{"compound": "rhombohedral BaPt2C2", "space_group": "R3m, #160", "method": "ML-PBEsol + spin-orbit coupling", "phonon-limited resistivity at 300 K [μΩ cm]": 37.4}